Predictions of a model fitted to DFT for materials that may not exist (not calculations):

At the ML-r²SCAN level, MgSc2ZrO6 in Ibca, orthorhombic shows a static dielectric constant of 17.1.
At the ML-r²SCAN level, a neutral vacant lead site in Y4Au3ZnPb4 in P-43m, cubic (at the Pb-rich extreme) shows a formation energy of 2.38 eV.
At the ML-r²SCAN+U level, ordered MnSn0.5Si0.5O3 in Cmmm, orthorhombic shows an electron effective mass of 0.37 m_e.
According to ML-r²SCAN+rVV10, InP3PtSe3S7 in Amm2, orthorhombic has a mean lattice thermal conductivity with one isotope of each element at 300 K by the Boltzmann equation in r2SCAN of 1.63 W/(m K).
According to ML-r²SCAN+rVV10 with HSE06 band edges, a cubic LiBr(110)/tetragonal CuGaS2(101) stack, lattice match 2 has a valence offset (film less substrate) of -2.17 eV.
At the ML-r²SCAN level, MgZrAg4 (110) in F-43m, cubic shows a surface energy of 1.20 J/m2.
At the ML-r²SCAN level, the interface between ZrNi2Si2 and ZnS(001) shows an interface energy of 0.70 J/m².
According to ML-HSE06 with spin–orbit coupling, Si0.78125Ge0.21875/ZnS0.5Se0.125Te0.375 on Si(001) (remark: this method failed a lab check) has a hole barrier from the first layer into the second of 0.23 eV.
According to ML-r²SCAN, RbSb(PO4)2 in R-3, rhombohedral has an electronic permittivity by r2SCAN of 2.63.
At the ML-HSE level, Li2CaHfF8 (103) in I-4, tetragonal (from the bulk band edges) shows an ionization potential of 10.80 eV.
According to an ML model of a dielectric-dependent hybrid with spin–orbit coupling, the junction between Ba0.5Sr0.5TiO3 and Sr0.5Ca0.5HfO3 grown on Y0.5Bi0.5Sc0.5Lu0.5O3(001) (remark: this method failed a lab check) has a hole barrier from the first layer into the second of 0.91 eV.
At the ML-r²SCAN+rVV10 with HSE06 band edges level, H vacancy in NaRb·2H2O in P21/c (in the growth that favours it most) (remark: further charges may be stable) shows a formation energy with Fermi level in mid gap of 0.80 eV.
At the ML-r²SCAN with HSE06 band edges level, a vacant arsenic site in Sr3GaFeAs6 in P2_1/c, monoclinic (remark: further charges may be stable) shows a transition level above valence band (+1/0) of 0.62 eV.
According to ML-r²SCAN+rVV10, YScTe3 in P2/c has an electron effective mass of 0.64 m_e.
At the ML-r²SCAN level, YMnCo in P4/nmm shows a formation energy of -0.07 eV/atom.
At the ML-r²SCAN+rVV10 level, melt-quenched amorphous Ta0.52Hf0.31Mg0.17O2.09 (remark: a learned potential made the glass) shows a density of 7.87 g/cm³.